# Neural-network predictions for known or invented materials (not calculations)

When ReCuIn₂ZnO₈ (#1) is calculated with ML-hybrid DFT (HSE06), the estimated band gap is 1.48 eV. When Zr₁₁CaPb₁₂O₃₆ (#1) is calculated with ML-hybrid DFT (HSE06), the estimated band gap is 3.12 eV. When ZrScLi₂Sb₈O₁₅N (#5) is calculated with ML-G0W0 with spin-orbit coupling, the estimated band gap is 3.71 eV. When C₅H₇N₃S₄ (#2) is calculated with ML-hybrid DFT (HSE06), the estimated band gap is 2.88 eV. When AlGa5Ag2O10 (C2/m) is calculated with ML-hybrid DFT (HSE06), the estimated band gap is 2.73 eV. When GaAl₂₉As₆P₂₄ (#216) is calculated with ML-hybrid DFT (HSE06), the estimated band gap is 2.06 eV. When TaRb₃Se₄ (#62) is calculated with ML-hybrid DFT (HSE06), the estimated band gap is 3.16 eV. We ran ML-hybrid DFT (HSE06) on C₁₀H₉BrN₂O₃ (#2) and found that its estimated band gap is 3.21 eV. We ran ML-DD-r2SCANH with spin-orbit coupling on AlAgOSe (#24) and found that its estimated band gap is 2.23 eV. We ran ML-hybrid DFT (HSE06) on Cu₃K₂O₂N (#2) and found that its estimated band gap is 2.04 eV. When C₆H₆CeNO₈Se (#2) is calculated with ML-hybrid DFT (HSE06), the estimated band gap is 2.67 eV. When CaZr4Se8 (R-3m) is calculated with ML-hybrid DFT (HSE06), the estimated band gap is 0.00 eV. When SnZn₂Li₄GeS₈ (#2) is calculated with ML-hybrid DFT (HSE06), the estimated band gap is 3.34 eV. We ran ML-DD-r2SCANH with spin-orbit coupling on SrGa2As2O (R3m) and found that its estimated band gap is 1.87 eV. We ran ML-hybrid DFT (HSE06) on NiMn4O8 (C2/m) and found that its estimated band gap is 2.09 eV. When VCu3Si8HgP13 (P63/m) is calculated with ML-hybrid DFT (HSE06), the estimated band gap is 0.53 eV. We ran ML-hybrid DFT (HSE06) on AgBiSe₂O₈ (#82) and found that its estimated band gap is 3.51 eV. When AlAuLi₂Sb₂ (#122) is calculated with ML-hybrid DFT (HSE06), the estimated band gap is 0.58 eV. We ran ML-hybrid DFT (HSE06) on Mg2Ge3RuO10 (P2/c) and found that its estimated band gap is 2.38 eV. When Ti₃Sc₄Y₂Li₃S₁₂ (#6) is calculated with ML-hybrid DFT (HSE06), the estimated band gap is 0.74 eV. When Zn₁₁Na₂S₁₂ (#115) is calculated with ML-DD-RSH-CAM with spin-orbit coupling, the estimated band gap is 3.81 eV. When U₄NaK₄Cs₃Cl₂₄ (#149) is calculated with ML-hybrid DFT (HSE06), the estimated band gap is 2.98 eV. We ran ML-hybrid DFT (HSE06) on RhCrLa₁₀Se₈ (#8) and found that its estimated band gap is 0.00 eV. When SnCa₂P (#63) is calculated with ML-hybrid DFT (HSE06), the estimated band gap is 0.00 eV.